Approximate values from a learned model for real and hypothetical materials.

## apatite-type Ba$_5$Os$_3$O$_{15}$Cl, (10$\bar{1}$0) surface
ML-r2SCAN results
filled surface-state level above E$_v$: 0.22 eV

## monoclinic AgReO$_2$F$_4$ (#3)
ML-r2SCAN + spin-orbit coupling results
E$_g$ (r2SCAN+SOC): 1.9 eV

## amorphous Ni$_{0.64}$Pt$_{0.36}$
ML-r2SCAN results
remark: a learned potential made the glass
average number of nearest neighbors per atom: 12

## anosovite-type Ta$_3$N$_5$(110) covered by cubic MgS(100)
ML-r2SCAN+rVV10 with HSE06 band edges results
electron barrier from Ta$_3$N$_5$ into MgS: 1.4 eV

## monoclinic lead aluminum bromide (PbAl$_2$Br$_8$) (#12)
ML-r2SCAN + spin-orbit coupling results
magnitude of the conduction-band spin splitting: 0 meV

## tetragonal intermetallic HfNiAl$_2$ (#123)
ML-r2SCAN results
longitudinal wave velocity: 5.6 km s⁻¹

## orthorhombic ordered Mg$_{0.5}$Zn$_{2.5}$Ga (#35)
ML-r2SCAN results
spectral position of the reflectivity minimum: 620 nm

## monoclinic barium strontium telluride (BaSr$_5$Te$_6$) (#12)
ML-r2SCAN+rVV10 results
estimated band gap with SOC: 1.8 eV

## amorphous Y60B24Si16 oxide
ML-r2SCAN with HSE06's shift results
remark: a learned potential made the glass; this method failed a lab check
real part of the refractive index at 633 nm: 1.83

## Se4TeBeC2 (P-6m2)
ML-r2SCAN results
ε$_2$^inter(5 eV): 5.5

## rhombohedral ordered SrSe$_{0.5}$S$_{0.5}$ (#146)
ML-r2SCAN+rVV10 results
estimated volume deformation potential of the minimum direct band gap: 1.6 eV

## orthorhombic yttrium bismuth telluride (Y$_3$BiTe$_2$) (#71)
ML-r2SCAN results
rms Fermi velocity ⟨v_F²⟩^(1/2): 7.2 ×10⁵ m/s

## tetragonal intermetallic Sn$_3$Fe$_{12}$Ga (#123)
ML-r2SCAN results
spin polarization of the current: 74 %

## cubic Y$_3$As$_5$O$_{12}$ (#217)
ML-r2SCAN results
maximum longitudinal piezoelectric strain constant: 3 pC/N

## orthorhombic PbH$_2$TeO$_2$F$_4$ (#31)
ML-r2SCAN results
maximum longitudinal piezoelectric strain constant: 14 pC/N

## tetragonal Hf$_2$ScCo$_7$Ge$_4$C$_2$ (#107)
ML-r2SCAN results
largest principal plasma frequency: 2.7 eV